The following values are all machine-learning estimates of the named functional's results, rather than calculations or measurements. Some random noise has been added.

Entry for the Al_{Ge}–Na_{Si} pair in zinc-blende Si₀.₅Ge₀.₅ (compositionally ordered alloy): estimated HSE06 binding energy for neutral pair from neutral constituents (isolated defects minus complex) = 0.9 eV.
The binding energy (positive if they attract) (between neutral defects) for a vacancy of Si next to Co on Si's site in diamond cubic Si (Fd-3m), according to estimated HSE06, is 2.1 eV.
System: an extra carbon atom between lattice sites at the interface between Sc5Si3 and SiGe (100) (remark: an idealized interface); functional: estimated r²SCAN; segregation energy (minimum dopant energy over interface sites minus its energy within the semiconductor): about -2.9 eV.
[estimated HSE06] The binding energy (positive if they attract) (between neutral defects) for the Al-Bi pair (AlGe–BiSi) in zinc-blende SiGe (an ordered alloy) is about 1.33 eV.
Estimated r²SCAN predicts the minimum segregation energy (interface minus semiconductor interior, at the most favourable site) for an interstitial cobalt atom at the Au2Ga/Ge (100) interface (remark: an idealized interface) to be -1.5 eV.
We consider Ag on Si's site next to Pt on Ge's site in zinc-blende SiGe (F-43m, an ordered alloy), for which the estimated HSE06 binding energy (positive if they attract) (between neutral defects) is 0.5 eV.
The work of separation (relaxed, with the impurity staying on whichever surface gives the lower energy) for Co (0001)/TaN-terminated ε-Fe2N-type Ta2N (-12-11) with an amount of zirconium equivalent to 1/3 ML between film and substrate (remark: not checked against measurements), according to estimated r²SCAN, is about 3.6 J/m2.
The binding energy E$_{b}$ (neutral pair from neutral constituents, positive = bound) for a Co–H defect pair ($\mathrm{Co_{i}}$–$\mathrm{H_{i}}$) in Si-I, according to estimated HSE06, is 1.6 eV.
Our estimated r²SCAN estimate of the best-site segregation energy for the Sn_Si substitutional defect in the interfacial region of ErS/Si (111) (remark: an idealized interface) is -0.4 eV.
The estimated HSE06 defect-defect binding energy for the Ge_Mo substitutional defect paired with the Sn_Mo substitutional defect at nearest-neighbour distance in ML MoS2 (remark: all defects neutral) is about 1.1 eV.
[estimated r²SCAN] The best-site segregation energy (interface minus semiconductor interior) for one molybdenum atom in an interstitial position at the interface that Si (100) forms with Yb (remark: an idealized interface) is -1.6 eV.
Applied to the Zn_Si substitutional defect at the junction of Ba0.8La0.2O1.1 and Si (100) (remark: an idealized interface; a learned potential made the glass), estimated r²SCAN gives the dopant segregation energy as about -0.45 eV.
[estimated r2SCAN+rVV10] The relaxed separation work (lower of the values for leaving the impurity on the film or on the substrate) for the W (110)/B-terminated aluminium diboride-type ScB2 (11-21) interface after the addition of fluorine at 4.8 atoms per nm² (remark: this method has passed no lab check, and failed one on pairs that react) is about 2.52 J/m2.
In this work, the association energy (isolated defects minus complex) for neutral pair from neutral constituents for a nearest-neighbor Au_Si–Mn_Ge pair in zinc blende SiGe (compositionally ordered alloy) at the estimated HSE06 level is 0.72 eV.
The estimated HSE06 prediction for the association energy (neutral defects, positive if bound) of C on Zr's site next to interstitial Cu in monoclinic ZrO2 (P21/c) is 1.7 eV.
The E_bind for neutral pair from neutral constituents (energy cost of separating the pair) obtained with estimated HSE06 for the Si_{Hf}–Pd_{Hf} complex in monoclinic HfZrO4 (HZO) (#7, ordered alloy phase) is 1.57 eV.
The estimated HSE06 result for the E_bind for neutral pair from neutral constituents (energy cost of separating the pair) of the Au–B complex (Auᵢ–Bᵢ) in 4H-silicon carbide (P6₃mc) is 2.5 eV.
